Neural-network predictions for materials that may not exist (not calculations)

We ran ML-HSE06 with spin–orbit coupling on AlAs/GaAs0.5625P0.4375 on GaAs(001) (remark: this method failed a lab check) and found that its valence band offset E_v(AlAs) − E_v(GaAs0.5625P0.4375) is -0.46 eV. We ran ML-HSE06 with spin–orbit coupling on the In0.9375Al0.0625As0.875Sb0.125/GaSb heterojunction grown on GaAs(001) (remark: this method failed a lab check) and found that its valence band offset E_v(In0.9375Al0.0625As0.875Sb0.125) − E_v(GaSb) is -0.61 eV. When CdS0.375Se0.625/In0.875Ga0.125As0.5625P0.4375 on GaSb(001) is calculated with ML-HSE06 with spin–orbit coupling (remark: this method failed a lab check), the valence band offset E_v(CdS0.375Se0.625) − E_v(In0.875Ga0.125As0.5625P0.4375) is -0.82 eV. When In0.625Ga0.375P0.75Sb0.25/GaAs0.125Sb0.875 on In0.625Ga0.375P(001) is calculated with ML-HSE06 with spin–orbit coupling (remark: this method failed a lab check), the valence band offset E_v(In0.625Ga0.375P0.75Sb0.25) − E_v(GaAs0.125Sb0.875) is -0.72 eV. We ran ML-HSE06 with spin–orbit coupling on the In0.9375Ga0.0625As/In0.4375Ga0.5625Sb heterojunction grown on InP(001) (remark: this method failed a lab check) and found that its valence band offset E_v(In0.9375Ga0.0625As) − E_v(In0.4375Ga0.5625Sb) is -0.88 eV. When the Ge/In0.5625Al0.4375As0.625P0.375 heterojunction grown on InP(001) is calculated with ML-HSE06 with spin–orbit coupling (remark: this method failed a lab check), the valence band offset E_v(Ge) − E_v(In0.5625Al0.4375As0.625P0.375) is 1.00 eV. When the In0.0625Ga0.9375Sb/AlAs0.5625Sb0.4375 heterojunction grown on InAs(001) is calculated with ML-HSE06 with spin–orbit coupling (remark: this method failed a lab check), the valence band offset E_v(In0.0625Ga0.9375Sb) − E_v(AlAs0.5625Sb0.4375) is 0.68 eV. We ran ML-HSE06 with spin–orbit coupling on the GaAs0.8125P0.1875/GaAs heterojunction grown on GaP(001) (remark: this method failed a lab check) and found that its valence band offset E_v(GaAs0.8125P0.1875) − E_v(GaAs) is -0.11 eV. When the In0.25Al0.75As0.3125P0.6875/In0.0625Ga0.9375P0.6875Sb0.3125 heterojunction grown on Si0.5Ge0.5(110) is calculated with ML-HSE06 with spin–orbit coupling (remark: this method failed a lab check), the valence band offset E_v(In0.25Al0.75As0.3125P0.6875) − E_v(In0.0625Ga0.9375P0.6875Sb0.3125) is -0.94 eV. When the GaAs0.0625P0.8125Sb0.125/Al0.5Ga0.5As0.75P0.25 heterojunction grown on In0.25Ga0.75As(001) is calculated with ML-HSE06 with spin–orbit coupling (remark: this method failed a lab check), the valence band offset E_v(GaAs0.0625P0.8125Sb0.125) − E_v(Al0.5Ga0.5As0.75P0.25) is 0.30 eV. When the In0.25Al0.75Sb/Al0.4375Ga0.5625Sb heterojunction grown on InP0.6875Sb0.3125(001) is calculated with ML-HSE06 with spin–orbit coupling (remark: this method failed a lab check), the valence band offset E_v(In0.25Al0.75Sb) − E_v(Al0.4375Ga0.5625Sb) is -0.06 eV. We ran ML-HSE06 with spin–orbit coupling on the In0.1875Al0.4375Ga0.375N/Al0.125Ga0.875N heterojunction grown on Mg0.125Zn0.875O(10−10) (remark: this method failed a lab check) and found that its valence band offset E_v(In0.1875Al0.4375Ga0.375N) − E_v(Al0.125Ga0.875N) is -0.11 eV. We ran ML-HSE06 with spin–orbit coupling on the In0.9375Ga0.0625P/In0.375Al0.625P heterojunction grown on InAs0.4375P0.5625(110) (remark: this method failed a lab check) and found that its valence band offset E_v(In0.9375Ga0.0625P) − E_v(In0.375Al0.625P) is 0.08 eV. When the Al0.1875Ga0.8125As0.3125P0.6875/Si0.15625Ge0.84375 heterojunction grown on GaAs(001) is calculated with ML-HSE06 with spin–orbit coupling (remark: this method failed a lab check), the valence band offset E_v(Al0.1875Ga0.8125As0.3125P0.6875) − E_v(Si0.15625Ge0.84375) is -0.75 eV. When the In0.0625Al0.9375As/In0.0625Ga0.9375Sb heterojunction grown on Al0.125Ga0.875Sb(001) is calculated with ML-HSE06 with spin–orbit coupling (remark: this method failed a lab check), the valence band offset E_v(In0.0625Al0.9375As) − E_v(In0.0625Ga0.9375Sb) is -0.81 eV. When the In0.1875Ga0.8125As/In0.25Al0.4375Ga0.3125As heterojunction grown on Al0.5Ga0.5P(001) is calculated with ML-HSE06 with spin–orbit coupling (remark: this method failed a lab check), the valence band offset E_v(In0.1875Ga0.8125As) − E_v(In0.25Al0.4375Ga0.3125As) is 0.24 eV. When the In0.5Ga0.5As0.625Sb0.375/In0.5625Ga0.4375As heterojunction grown on GaSb(001) is calculated with ML-HSE06 with spin–orbit coupling (remark: this method failed a lab check), the valence band offset E_v(In0.5Ga0.5As0.625Sb0.375) − E_v(In0.5625Ga0.4375As) is 0.17 eV. When In0.3125Ga0.6875As0.375Sb0.625/GaSb on GaSb(001) is calculated with ML-HSE06 with spin–orbit coupling (remark: this method failed a lab check), the valence band offset E_v(In0.3125Ga0.6875As0.375Sb0.625) − E_v(GaSb) is -0.12 eV. When Si/Si0.90625Ge0.09375 on Si0.34375Ge0.65625(001) is calculated with ML-HSE06 with spin–orbit coupling (remark: this method failed a lab check), the valence band offset E_v(Si) − E_v(Si0.90625Ge0.09375) is -0.05 eV. When ZnS0.5625Te0.4375/Si on GaAs(001) is calculated with ML-HSE06 with spin–orbit coupling (remark: this method failed a lab check), the valence band offset E_v(ZnS0.5625Te0.4375) − E_v(Si) is -0.35 eV. We ran ML-HSE06 with spin–orbit coupling on the In0.25Ga0.75As/AlP0.75Sb0.25 heterojunction grown on In0.1875Ga0.8125As(001) (remark: this method failed a lab check) and found that its valence band offset E_v(In0.25Ga0.75As) − E_v(AlP0.75Sb0.25) is 0.32 eV. We ran ML-HSE06 with spin–orbit coupling on the GaAs0.875Sb0.125/GaAs0.4375P0.5625 heterojunction grown on GaSb(001) (remark: this method failed a lab check) and found that its valence band offset E_v(GaAs0.875Sb0.125) − E_v(GaAs0.4375P0.5625) is 0.16 eV. When the ZnS0.1875Se0.8125/Ge heterojunction grown on In0.375Al0.625As(001) is calculated with ML-HSE06 with spin–orbit coupling (remark: this method failed a lab check), the valence band offset E_v(ZnS0.1875Se0.8125) − E_v(Ge) is -1.48 eV. When the MgS0.75Te0.25/In0.875Ga0.125As0.8125P0.1875 heterojunction grown on GaSb(001) is calculated with ML-HSE06 with spin–orbit coupling (remark: this method failed a lab check), the valence band offset E_v(MgS0.75Te0.25) − E_v(In0.875Ga0.125As0.8125P0.1875) is -1.07 eV.